crystal	theory	remark	static dielectric constant ε$_{0}$
a-Hf$_{0.77}$Ca$_{0.23}$O$_{1.77}$	ML-r2SCAN	a learned potential made the glass	17.5
amorphous Hf68B32 oxide	ML-r2SCAN	a learned potential made the glass	14.1
Ga$_{0.53}$Sc$_{0.3}$Fe$_{0.17}$ metallic glass	ML-r2SCAN	a learned potential made the glass	17.0
amorphous hafnium aluminum oxynitride (Al/(Hf+Al) = 0.32, N/(N+O) = 0.13)	ML-r2SCAN	a learned potential made the glass	17.2